formula & space group & system & theory & remark & result \\
\hline
β-AlScO$_3$/β-AlGa$_{0.5}$In$_{0.5}$O$_3$, strained to β-Al$_{1.25}$In$_{0.25}$Ga$_{0.5}$O$_3$ ($\bar{2}$01) & - & - & an ML model of a dielectric-dependent hybrid+SOC & this method failed a lab check & valence-band edge of the first layer above that of the second layer -0.44 eV \\
Nb3Ga2C & P4132 & Ga and Nb on each other's sites, charge: 0 & ML-r2SCAN & - & defect formation energy E$_{form}$ of a closely spaced antisite pair 3.41 eV \\
Nb$_4$GaP & #124 & - & ML-r2SCAN & - & estimated energy gap 0.00 eV \\
HfLi$_2$ & #139 & - & ML-r2SCAN & - & electrical resistivity at 300 K 29.6 μΩ-cm \\
PdSnTe$_2$ & #160 & - & ML-r2SCAN+rVV10 & - & bare plasma frequency ω$_{pl}$ 3.96 eV \\
Cu(111) coating on Mg-terminated KMgF$_3$(001) (cubic perovskite structure) & - & - & ML-r2SCAN+rVV10 with HSE06 band edges & - & n-SBH 4.87 eV \\
glassy Zn$_{0.84}$Al$_{0.16}$O$_x$ & - & - & ML-r2SCAN+rVV10 & a learned potential made the glass & tensile modulus 92 GPa \\
GeNb2O5Se & Cc & - & ML-r2SCANh & - & static dielectric constant 33.3 \\